formula  space group  functional  root mean square (RMS) electron velocity on the Fermi surface [×10⁵ m/s]
GaSiPt3  No. 191  ML-r2SCAN meta-GGA  8.8
CoGe2SbAsPt  No. 8  ML-r2SCAN meta-GGA  5.55